Neither calculated nor measured, every value below is a machine-learned model's estimate of what the named method would find. Some random noise has been added.

Question: For the RuAl(110)-on-B-terminated ZrB2(0001) interface carrying B at an areal density of 10.5 nm^-2 (remark: this method has passed no lab check, and failed one on pairs that react), what is the work of adhesion (energy per area to part the interface into relaxed surfaces, leaving the impurity where the energy is lower) in estimated r2SCAN+rVV10? Answer: 4.2 J/m².
At the estimated r²SCAN level, the interfacial work of separation (both surfaces relaxed, impurity retained by the one that binds it more strongly) for the Pt3Sn(111)/O-terminated PdCoO2(0001) boundary decorated with a sheet density of 4.5e14 F atoms per cm² (remark: not checked against measurements) is 0.7 J/m².
If estimated r²SCAN is used for Sn(100) on HfGeO4(001) with a sheet density of 1.2e15 B atoms per cm² where the two meet (remark: not checked against measurements), the resulting relaxed film-substrate work of separation is about 0.33 J/m².
The value we adopt for the estimated r2SCAN+rVV10 work of separation after relaxation of MgF2(110) covered first with F at a coverage of 2/3 ML and then with Cu(001) (remark: this method failed a lab check: a work of adhesion's change between two substrates) is about 0.8 J/m².
Evaluating the interfacial work of separation (both surfaces relaxed, impurity retained by the one that binds it more strongly) for Si-terminated CoSi(111) covered first with 1.3e15 atoms/cm² of C and then with W(110) (remark: not checked against measurements) with estimated r²SCAN gives 2.3 J/m².
System: Bi(0001) on RuB2(110) with 7.6 atoms of F per square nanometre between them (remark: not checked against measurements); functional: estimated r²SCAN; relaxed separation energy per unit area: 0.2 J/m².
The table lists the estimated r²SCAN separation energy per unit area (after relaxation, impurity kept on the side that minimizes the energy) for Sn(100) on YF3(001) with F at 9.2 atoms per nm² between them (remark: not checked against measurements) as 0.73 J/m².
The relaxed work of separation (impurity left on the energetically preferred surface) for a layer of Cu(111) on a substrate of B-terminated HfB2(0001) with H at a coverage of 1/2 ML sandwiched between them (remark: this method has passed no lab check, and failed one on pairs that react), according to estimated r2SCAN+rVV10, is 2.15 J/m².
